Predictions of a model fitted to DFT for materials that may not exist.

Crystal  Space group  Method  Electron band mass [m₀]
H₃As₄O  P2₁/c  ML-r2SCAN+rVV10  0.8
AgNa₂Cd₂F₇  I4/mmm  ML-DFT (r2SCAN)  0.5
LiZn₂GeO₃N  Pmn2₁  ML-DFT (r2SCAN)  0.3
Fr2CoF5  P-1  ML-r2SCAN+U+rVV10  48
Mn₂Ge₁₅Mo₃Se₃₁  P-1  ML-r2SCAN+rVV10  1.4
C₁₃H₁₃FO₄  R3m  ML-r2SCAN+rVV10  7
C₂₅H₂₄AgN₈O₃P  P1  ML-r2SCAN+rVV10  8
Ca₈PbZn₇O₁₆  Cm  ML-DFT (r2SCAN)  0.5
SnNH  P6₃/mmc  ML-DFT (r2SCAN)  0.21
cadmium pyrotantalate  C2/m  ML-DFT (r2SCAN)  0.5
ordered Na₀.₅K₀.₅Cl  R-3m  ML-r2SCAN+rVV10  0.4
Li2Mg2SnBi4Te10  R3m  ML-r2SCAN+rVV10  0.3
LiNbO2F2  P21/c  ML-DFT (r2SCAN)  4
Tl₃Cd₂I₇  Pbam  ML-r2SCAN+rVV10  0.5
hafnium tetrafluoride  I4₁/amd  ML-DFT (r2SCAN)  2.7
CuGa₃O₆  Cm  ML-DFT (r2SCAN)  5
RbSb₂(C₂S₄)F₅  P2₁2₁2₁  ML-DFT (r2SCAN)  3
arsenic pentoxide  C2/c  ML-DFT (r2SCAN)  0.4
Mg₃GaTe₆  P-1  ML-HSE06 with spin-orbit coupling where it matters, over all directions  0.5
MgHgAs4  F222  ML-DFT (r2SCAN)  0.17
Pb₄SnS₅  R3m  ML-r2SCAN+rVV10  0.23
CaGeP₂  I-42d  ML-r2SCAN+rVV10  0.7
CsBaN  Pnma  ML-r2SCAN+rVV10  0.5
H8C7SeSCl5O7  P-1  ML-r2SCAN+rVV10  9